| Crystal | Symmetry | Method | Formation energy [eV per atom] |
|---|---|---|---|
| YTl4B3Te2S6 | P1 | ML-r²SCAN | -0.7 |